Estimates, from a fitted model

ML-estimated band gap [eV]
In0.95Tl0.05PS4 3.2
ZrAl2FeSnSe8 1.0
La2.7Ce0.3LuSe6 1.2
GeHg2S4 2.2
Ag2O11Sb4 (Pnna, orthorhombic) 2.5
Cd5F22Si3 7.5
Pr3WO6Br0.7Cl2.3 3.4
Ca0.05ScCu0.92Fe0.08O2 3.5
FeGaO8Sc4 2.8
CdSi0.99Ge0.01P2 2.2
Re2AsO9 3.6
DyRbSe2 3.0
FeK(WO4)2 2.5
CaN2Pb 1.3
CuFe3S4 0.59
ClK3MoO4 4.6